glassy Si23.3Al9.6Na4.1O63 by ML-r2SCAN+rVV10 (remark: a learned potential made the glass) -> density 2.36 g/cm³
glassy germanium-silicon-selenium (45 at.% Ge, 30 at.% Si and 25 at.% Se) by ML-r2SCAN+rVV10 (remark: a learned potential made the glass) -> density 4.28 g/cm³